Estimates, from a fitted model

For each compound: ML-estimated fundamental gap [eV]; ML-estimated Debye temperature [kelvin]
AgNb2LiSe10 1.14 190
MnCrNaO4 1.38 483
AgZr2KF11 (P-1) 2.80 239
AlKTe2 2.66 172
Ba0.25TlAs3Pb0.75S6 1.79 181
Cs0.8Rb0.2Br 6.83 144
PrGa3Se6 2.07 227
HgBaGeS4 3.12 200
CoGa2H5Cl 3.92 251
MoSe4Sn 0.76 196
Cr3Sn5B3Pb2O18 2.12 342
ZrS0.3O0.7Se (P-3m1) 1.71 292
BaBe2Sb2 0.54 279
Dy2SiSeO4 3.33 376
P0.42Sb0.58 0.80 238
V0.04Cd0.96Te 1.48 157
RuEu2O4 1.01 364
Cs0.9Rb0.1Cl 7.96 166
TlPbSbSe4 0.86 139
Sb2Te0.43Se2.57 0.60 187
In2TlAg0.8Na0.2Se4 1.39 159
ZnDyRbSe3 2.49 190
Cu1.86Ag0.14SrS3 1.15 277
Zr2Ba3O7 4.56 456
GeIn2Se8Sr3 2.22 206
YRbSe2 3.23 236
Co3Cs2P4O14 4.04 334
AgGdGeS4 (P21) 2.64 238
Ga4Se5 2.16 232
Ni8Ce15N25 0.90 420
AgGaS1.6Te0.4 2.26 225
CrPSe4 0.99 210